Estimates, from a fitted model

For each compound: ML-estimated coefficient of thermal conductivity [W/(m K)]; ML-estimated characteristic Debye temperature [K]; ML-estimated atomic volume Ω [Å³]
Mn2N is 10 490 10.34
Rb2Mn5Co2O13 is 3.8 370 13.37
Sc0.9Yb1.1Si2O7 is 4.7 550 12.08
TbSr2F7 is 2.0 360 14.58
Rb5SnP3 is 0.80 160 35.0
Zr1.07Se0.05Ir0.98Sb0.9 is 7.2 290 20.4
BeSnP2 is 19 440 19.68
AuSe3 is 1.4 160 24.3
Nb5Sb2Ta is 10 330 18.28
SnSiO4 is 20 570 11.61
TlFeAs2 is 3.0 200 21.6
Bi2AsS2 is 0.8 190 25.1
Sr5ZrGaSb4 is 0.9 220 31.8
Nd2Sn2S7 is 1.1 290 22.1
NbCoSb (F-43m) is 11 340 17.36
Ca2Fe5GeO11 is 3.8 510 11.44
Ta4MnO8 is 3.2 380 11.82
Ag3SnAs7 (P21/m) is 1.0 230 22.2
Sr4ErB3O10 is 1.6 410 13.47
Ag0.8Li0.2I is 0.26 110 33.1
Ca2.92Fe0.08Al2Si3O12H0.28 is 5.9 810 10.36
ZnHg3S4 is 1.0 190 23.7
SrPr2Fe2O7 is 3.6 450 12.85
TeP is 2.8 190 26.3